Si$_{0.09375}$Ge$_{0.8125}$Sn$_{0.09375}$–SiGe (84.375% Ge) heterointerface, coherently strained to (001)-oriented Ge by ML-HSE06 + SOC (remark: this method failed a lab check) → barrier height for holes going from Si$_{0.09375}$Ge$_{0.8125}$Sn$_{0.09375}$ to Si$_{0.15625}$Ge$_{0.84375}$ 0.21 eV
Bi$_{2}$Ni$_{2}$S$_{5}$ in P-3m1, #164 by ML-r2SCAN+rVV10 → shear modulus of elasticity 25.7 GPa
UO$_{2}$(OH)$_{2}$(100) in Pbca, #61, from the bulk band edges by ML-r2SCAN meta-GGA → valence band maximum below the vacuum level 7.50 eV
AlAs/Si0.9375Sn0.0625 on Ge(110) by ML-HSE06 + SOC (remark: this method failed a lab check) → barrier height for electrons going from AlAs to Si$_{0.9375}$Sn$_{0.0625}$ -0.35 eV
AgMg$_{2}$AlSe$_{4}$ in I-42m, #121, Sr$_{\mathrm{Ag}}$ by ML-r2SCAN+rVV10 with HSE06 band edges (remark: further charges may be stable) → (0/1+) charge transition level above the VBM 2.88 eV
MoSe$_{2}$ in P6$_{3}$/mmc, #194, N$_{\mathrm{Se}}$ by an ML model of the study of a defect (r2SCAN+rVV10, against HSE06's band edges) (remark: further charges may be stable) → defect formation energy at mid-gap under the most favorable growth conditions 1.11 eV
Rb5SbSe6S5 in P21/c by ML-r2SCANh → static dielectric constant ε$_{0}$ 7.3
P-3c1 Mg4Nb2O9(0001) on Pn-3m Cu2O(110) by ML-r2SCAN+rVV10 with HSE06 band edges → barrier height for holes going from Mg$_{4}$Nb$_{2}$O$_{9}$ to Cu$_{2}$O -2.83 eV
CaGa$_{2}$As$_{2}$(11-20) [R-3m] contacted by niobium arsenide (001) [I4$_{1}$md] by ML-r2SCAN+rVV10 with HSE06 band edges (remark: this method failed a lab check) → Φ$_{Bn}$ 0.77 eV
amorphous niobium pentoxide/silicon heterojunction by ML-r2SCAN with hybrid band edges (remark: a learned potential made the glass; this method failed a lab check) → barrier height for electrons going from Si to Nb$_{2}$O$_{5}$ 0.17 eV
RaGeTeO$_{6}$ in P-6c2, #188, temperature: 300 by ML-r2SCAN meta-GGA → isotopically pure average lattice thermal conductivity at 300 K (r2SCAN, BTE) 9.4 W/(m·K)
KBa$_{4}$O$_{5}$ in Immm, #71 by ML-r2SCAN+rVV10 → bulk modulus K 61 GPa